Estimated by a model fitted to DFT

crystal & space group & system & theory & remark & result \\
\hline
bixbyite In2O3 & Ia-3 & P_In substitutional defect as a nearest neighbour of Ba substituting for In & ML-predicted HSE06 & - & equilibrium binding energy at mid-gap 1.4 eV \\
germanium & - & As on Ge's site next to interstitial Ni & ML-estimated HSE06 & - & binding energy for As_Ge(+1) + Ni_i(0) → As_Ge–Ni_i(+1) -0.01 eV \\
zinc-blende GaSb & F-43m & Ga on Sb's site next to Sn on Ga's site & ML-estimated HSE06 & shallow levels aren't counted & ε(0/-1) referenced to the valence band edge 0.04 eV \\
sphalerite-type CdTe & - & C occupying one Cd site with F substituting for Te as its nearest neighbour & ML-estimated HSE06 & shallow levels aren't counted & +3/+1 level relative to the VBM 0.48 eV \\
quartz (SiO2) & P3221 & Lu on the Si sublattice adjacent to Fe at a site normally held by Si & surrogate HSE06 & shallow levels aren't counted & position of the +1/0 level above the VBM 0.89 eV \\
cubic BN & - & complex of Mg at a site normally held by B and Cu on the B sublattice at nearest-neighbour separation & surrogate HSE06 & - & binding energy (positive if they attract) (Cu_B(0) + Mg_B(0) → Cu_B–Mg_B(0)) 1.04 eV \\
polar orthorhombic HfO2 & - & Ba on Hf's site next to P on Hf's site & ML-predicted HSE06 & - & fixed-charge binding energy (q = -5) -0.08 eV \\
wurtzite BeO & P63mc & complex of yttrium on the beryllium site and a Cu_i interstitial & estimated HSE06 & - & binding energy (positive if they attract) (Y_Be(-1) + Cu_i(-1) → Y_Be–Cu_i(-2)) 1.56 eV \\
4H-SiC & - & single S atom replacing Si paired with Ga occupying one Si site at nearest-neighbour distance & estimated HSE06 & - & binding energy of the +1 complex 1.04 eV \\
diamond cubic Si & - & Sn replacing a Si atom beside Pd substituting for Si & ML-predicted HSE06 & shallow levels aren't counted & ε(0/-1) above the valence band maximum 0.97 eV \\
La2O3 & P-3m1 & mobile interstitial Se in the +2 charge state, hexagonal & ML-estimated r2SCAN & - & rate-limiting migration barrier 1.36 eV \\
2H-WSe2 & P63/mmc & Hf on W's site next to a vacancy of Se & surrogate HSE06 & - & binding energy of the 0 complex 0.44 eV \\
monoclinic Ga2O3 & - & one Ta atom in place of a host Ga atom directly beside substitutional S on the O site & ML-HSE06 & - & fixed-charge binding energy (q = +4) -1.27 eV \\
diamond & - & Ti at a site normally held by C and Ge occupying one C site on neighbouring sites & estimated HSE06 & - & binding energy (positive if they attract) (Ge_C(0) + Ti_C(-1) → Ge_C–Ti_C(-1)) -1.2 eV \\
rutile SnO2 & P42/mnm & single Fe interstitial paired with the F-on-O substitution at nearest-neighbour distance & ML-estimated HSE06 & - & charge-conserving binding energy for F_O(+1) + Fe_i(+3) → F_O–Fe_i(+4) -1.15 eV \\
rhombohedral LaAlO3 & R-3c & substitutional Ca on the La sublattice paired with a C interstitial & ML-HSE06 & - & binding energy (positive if they attract) (Ca_La(-1) + C_i(+4) → Ca_La–C_i(+3)) 1.55 eV \\